| Crystal | Space group | Case | Method | Remark | Result |
|---|---|---|---|---|---|
| Al1 As1 Ba2 Fe1 O3 | P4/nmm | - | ML-r2SCAN meta-GGA | - | heat of formation -2.4 eV/atom |
| zirconium niobium carbide (ZrNb2C2) | R3m | (11-20) slab | ML-r2SCAN meta-GGA | - | work function φ 3.5 eV |
| CaFeNbO5 | C2/c | - | ML-r2SCAN+U | without LO-TO splitting | ω_max(Γ) 868 cm-1 |
| AgMg7Sn8O16 | P-1 | - | ML-r2SCAN meta-GGA | - | heat of formation -2.0 eV/atom |
| CuV2O6 | C2/m | Cu and V on each other's sites, charge: 0 | ML-r2SCAN meta-GGA | - | ΔE for site exchange of a nearby atom pair 2.4 eV |
| O1 Sb1 Sr2 Zr2 | P4mm | - | ML-r2SCAN+rVV10 | - | ħω_p 2.5 eV |
| Be3Ti electrode on a-Al2O3 | - | - | ML-r2SCAN meta-GGA | a learned potential made the glass; this method failed a lab check | effective work function 3.8 eV |
| I41md NbAs(001) on R-3m LiCoO2(10-14) | - | - | ML-r2SCAN+rVV10 with HSE06 band edges | this method failed a lab check | Schottky barrier to the conduction band 1.5 eV |
| 6H-SiC(0001)/TiCu interface | - | - | ML-r2SCAN meta-GGA | - | γ_int 1.1 J m-2 |
| lanthanum silicide (LaSi) | Cmcm | - | ML-r2SCAN, quasi-harmonic to first order | - | mean linear thermal expansion coefficient at 300 K from r2SCAN 10 ppm/°C |
| rubidium europium plutonium oxide (Rb2EuPuO6) | Fm-3m | - | ML-r2SCAN meta-GGA | - | hole effective mass mh* 3.2 m0 |
| a-SiO2/a-HfO2 (oxide layer: 50% Ce + 50% Li) | - | - | ML-r2SCAN meta-GGA | a learned potential made the glass; this method failed a lab check; the HfO2 is largely crystalline | Vth change -0.73 V |
| Ca-Rh-Bi compound Ca8RhBi2 | C2/m | (001) slab | ML-r2SCAN meta-GGA | - | work function φ 2.7 eV |
| manganese aluminum silicide (Mn2AlSi) | F-43m | neutral Mn vacancy, Mn-rich | ML-r2SCAN meta-GGA | - | energy of formation 0.0 eV |
| Rh2P on 3C-SiC(110) | - | - | ML-r2SCAN meta-GGA | - | γ_int 1.9 J m-2 |
| C15H12ClN3O4 | Cc | at 300 K | ML-r2SCAN meta-GGA | - | isotope-pure lattice thermal conductivity (LTC) 1.3 W/(m·K) |